Estimated by a model fitted to DFT

With ML-DFT-HSE06, we obtain for substitutional Li on the Si site neighboring substitutional P on the O site in alpha-quartz SiO2 (remark: shallow levels aren't counted) a transition level above valence band (+3/+2) of 1.87 eV. With ML-estimated DFT-HSE06, we obtain for Nb on Hf's site next to interstitial Ni in monoclinic HfO2 in P21/c a binding energy (positive if they attract) (Nb_Hf(-1) + Ni_i(-2) → Nb_Hf–Ni_i(-3)) of 0.21 eV. With ML-estimated DFT-HSE06, we obtain for substitutional Re on the Ga site neighboring substitutional Ta on the Ga site in GaAs (remark: shallow levels aren't counted) a transition level above valence band (+2/+1) of 0.52 eV. With ML-estimated DFT-r2SCAN, we obtain for the Sn–vacancy pair moving on the C sublattice in 4H-SiC (q = -1) a migration barrier of 5.09 eV. With ML-predicted DFT-HSE06, we obtain for substitutional P on the Al site neighboring substitutional S on the N site in AlN (remark: shallow levels aren't counted) a transition level above valence band (+1/-1) of 4.3 eV. Calculations on substitutional P on the O site neighboring substitutional Sr on the Ga site in β-Ga2O3 with estimated DFT-HSE06 (remark: shallow levels aren't counted) yield a transition level below conduction band (-1/-2) of 0.88 eV. With ML-DFT-HSE06, we obtain for substitutional Nb on the La site neighboring substitutional Sc on the Al site in rhombohedral LaAlO3 in R-3c, rhombohedral a binding energy (positive if they attract) (Fermi level at mid-gap) of 0.3 eV. Calculations on substitutional Cu on the Al site neighboring substitutional La on the Al site in alpha-Al2O3 in R-3c, rhombohedral with ML-DFT-HSE06 (remark: shallow levels aren't counted) yield a transition level above valence band (+1/0) of 0.99 eV. Calculations on a Cr interstitial defect neighboring a Mn interstitial defect in Si with surrogate DFT-HSE06 yield a binding energy (positive if they attract) (Cr_i(+1) + Mn_i(+1) → Cr_i–Mn_i(+2)) of 0.35 eV. Calculations on a Cr interstitial defect neighboring an O interstitial defect in C in Fd-3m, cubic with ML-predicted DFT-HSE06 yield a binding energy (positive if they attract) (Cr_i(+1) + O_i(-2) → Cr_i–O_i(-1)) of 4.16 eV. With surrogate DFT-HSE06, we obtain for substitutional Na on the Ga site neighboring a native Ga interstitial in GaN a binding energy (positive if they attract) (Fermi level at the valence band's top) of 3.14 eV. With ML-estimated DFT-HSE06, we obtain for substitutional In on the Si site neighboring substitutional Zr on the Si site in beta-Si3N4 (remark: shallow levels aren't counted) a transition level above valence band (+1/0) of 0.09 eV.